Machine-learning estimates for real and hypothetical materials (not first-principles results).

formula, functional, remark, result
GaAs0.125Sb0.875/CdS on GaAs(110), ML-HSE06+SOC, this method failed a lab check, conduction-band offset (CdS minus GaAs₀.₁₂₅Sb₀.₈₇₅) -0.41 eV
GaSb/CdTe on InAs0.6875Sb0.3125(001), ML-HSE06+SOC, this method failed a lab check, conduction-band offset (CdTe minus GaSb) 0.20 eV
Zn₀.₇₅Hg₀.₂₅S/GaSb₀.₁₈₇₅As₀.₈₁₂₅ heterojunction on GaAs(001), ML-HSE06+SOC, this method failed a lab check, conduction-band offset (GaAs₀.₈₁₂₅Sb₀.₁₈₇₅ minus Hg₀.₂₅Zn₀.₇₅S) 0.29 eV
InP/In0.1875Al0.8125As0.5625Sb0.4375 on AlAs0.3125Sb0.6875(001), ML-HSE06+SOC, this method failed a lab check, conduction-band offset (In₀.₁₈₇₅Al₀.₈₁₂₅As₀.₅₆₂₅Sb₀.₄₃₇₅ minus InP) 0.73 eV
Cd₀.₈₁₂₅Zn₀.₁₈₇₅Se/Mg₀.₆₂₅Zn₀.₃₇₅Te heterojunction on InAs(001), ML-HSE06+SOC, this method failed a lab check, conduction-band offset (Zn₀.₃₇₅Mg₀.₆₂₅Te minus Zn₀.₁₈₇₅Cd₀.₈₁₂₅Se) 1.48 eV
Al0.0625Ga0.9375N/In0.125Al0.375Ga0.5N on AlN(0001), ML-HSE06+SOC, this method failed a lab check, conduction-band offset (In₀.₁₂₅Al₀.₃₇₅Ga₀.₅N minus Al₀.₀₆₂₅Ga₀.₉₃₇₅N) -0.09 eV
Ge₀.₂₈₁₂₅Si₀.₇₁₈₇₅/Si₀.₀₆₂₅Ge₀.₈₄₃₇₅Sn₀.₀₉₃₇₅ heterojunction on Si(110), ML-HSE06+SOC, this method failed a lab check, conduction-band offset (Si₀.₀₆₂₅Ge₀.₈₄₃₇₅Sn₀.₀₉₃₇₅ minus Si₀.₇₁₈₇₅Ge₀.₂₈₁₂₅) -0.12 eV
In0.6875Ga0.3125As0.25P0.75/In0.1875Al0.4375Ga0.375As0.8125P0.1875 on GaAs(110), ML-HSE06+SOC, this method failed a lab check, conduction-band offset (In₀.₁₈₇₅Al₀.₄₃₇₅Ga₀.₃₇₅As₀.₈₁₂₅P₀.₁₈₇₅ minus In₀.₆₈₇₅Ga₀.₃₁₂₅As₀.₂₅P₀.₇₅) 0.38 eV